# Machine-learning estimates (not first-principles results)

(0001) hexagonal CdIn2P2 surface [P6_3/mmc, no. 194]
functional: ML-r2SCAN meta-GGA
work function: 4.10 eV

monolayer WS2 on In(101)
functional: ML-r2SCAN+rVV10 with HSE06 band edges
remark: this method failed a lab check
electron barrier: 0.35 eV

ZnS/Al0.9375Ga0.0625As interface (substrate: In0.125Al0.875As(001))
functional: ML-HSE06 + SOC
remark: this method failed a lab check
electron barrier from the first layer into the second: 0.23 eV

rhombohedral CdB2O4 (cadmium metaborate) [R-3, no. 148], (0001)-oriented surface
functional: ML-r2SCAN meta-GGA
ionization energy: 5.99 eV

orthorhombic In3ScO6 [Cmc2_1, no. 36]
functional: ML-r2SCAN meta-GGA
static dielectric constant: 17.1

Bi6Mn2Te4Se2S5 [P-1]
functional: ML-r2SCAN+rVV10
shear modulus: 21.1 GPa

As2SnTe4 [Pnma], (101) surface
functional: ML-r2SCAN+rVV10
ionization energy: 4.75 eV

hexagonal OsCa [P-6m2, no. 187]
functional: ML-r2SCAN meta-GGA
predicted band gap: 0.00 eV

Pt(001)/rhombohedral perovskite-type LaAlO3(11−20) interface
functional: ML-r2SCAN+rVV10
remark: this method failed a lab check
work of separation: 1.51 J/m²

La/Ti-doped SiO2 glass (22 cation % La and 2 cation % Ti)
functional: ML-r2SCAN meta-GGA
remark: a learned potential made the glass
formation energy: -3.10 eV/atom

(3 0 -1) monoclinic HfCrMn4Co6B6 surface [Pm, no. 6]
functional: ML-r2SCAN meta-GGA
surface energy: 2.86 J/m²

Ta19.8Sn7.1Nb2.7O70.4 glass
functional: ML-r2SCAN with HSE06's shift
remark: a learned potential made the glass; this method failed a lab check
predicted Tauc gap: 4.39 eV

largely disordered LuPt on a-HfO2, with 2 interfacial O atoms per nm²
functional: ML-r2SCAN meta-GGA
remark: a learned potential made the glass; this method failed a lab check
effective work function: 3.56 eV

Mo3W on a-Al2O3
functional: ML-r2SCAN meta-GGA
remark: a learned potential made the glass
unrelaxed work of separation: 2.32 J/m²

cubic KClO4 (potassium perchlorate) [F-43m, no. 216]
functional: ML-r2SCAN meta-GGA
static dielectric constant: 4.46

double perovskite Ba2ErSbO6
functional: ML-r2SCAN meta-GGA
formation energy: -2.98 eV per atom